S in Cu at 700 K by ML-r²SCAN -> free energy of segregation to grain boundaries -0.96 eV
La in Co at 450 K by ML-r²SCAN -> free energy of segregation to grain boundaries -1.98 eV
Ta in Al at 550 K by ML-r²SCAN -> free energy of segregation to grain boundaries -0.32 eV
rhodium in copper at 450 K by ML-r²SCAN -> free energy of segregation to grain boundaries -0.13 eV
Hg in Au at 450 K by ML-r²SCAN -> free energy of segregation to grain boundaries -0.27 eV
ruthenium in iridium at 550 K by ML-r²SCAN -> free energy of segregation to grain boundaries -0.08 eV
Sc in Al at 700 K by ML-r²SCAN -> free energy of segregation to grain boundaries -0.37 eV
selenium in palladium at 500 K by ML-r²SCAN -> free energy of segregation to grain boundaries -0.76 eV